Estimates from a network trained on simulations for real and hypothetical materials (not first-principles results):

Task: estimate the ML-r²SCAN+rVV10 result for Li2ZnGeSe4 in Pc.
Answer: mean lattice thermal conductivity with one isotope of each element at 300 K by the Boltzmann equation in r2SCAN 5.0 W/(m K)

Q: What does ML-r2SCAN meta-GGA give for a (114)-oriented tetragonal Ti2ZrOsSb2 surface in I4mm?
A: The surface energy is 1.39 J/m2.

Task: estimate the ML-r²SCAN+U, with HSE06's ε∞ result for monoclinic Li4Ni3SnP4Se16 in Pm.
Answer: static permittivity 10.7

Task: estimate the ML-r2SCAN meta-GGA result for amorphous Zr65B16Ta7Mo12 (remark: a learned potential made the glass).
Answer: density 7.34 g/cm³